tetragonal La<sub>5</sub>IrPd<sub>4</sub> (P4/mmm, tetragonal) by ML-DFT (r2SCAN) → width of the energy range where the principal components of Re ε differ in sign 0.00 eV
tetragonal SiZr<sub>2</sub>Rh<sub>3</sub> (P4/mmm, tetragonal) by ML-DFT (r2SCAN) → width of the energy range where the principal components of Re ε differ in sign 0.00 eV
triclinic BaZr<sub>2</sub>Rh<sub>3</sub> (P-1, triclinic) by ML-DFT (r2SCAN) → width of the energy range where the principal components of Re ε differ in sign 0.00 eV
hexagonal Ca<sub>27</sub>Ga<sub>3</sub>IrPt<sub>6</sub> (P-62m, hexagonal) by ML-DFT (r2SCAN) → width of the energy range where the principal components of Re ε differ in sign 0.00 eV
hexagonal Sr<sub>5</sub>Ge<sub>3</sub>P (P6<sub>3</sub>/mcm, hexagonal) by ML-DFT (r2SCAN) → width of the energy range where the principal components of Re ε differ in sign 0.05 eV
BaIrGa2 (Cmcm) by ML-DFT (r2SCAN) → width of the energy range where the principal components of Re ε differ in sign 0.00 eV
Sr5Zn6Ga5Si2IrPt (P-42m) by ML-DFT (r2SCAN) → width of the energy range where the principal components of Re ε differ in sign 0.00 eV
YRh6As4 (P-6m2) by ML-DFT (r2SCAN) → width of the energy range where the principal components of Re ε differ in sign 0.00 eV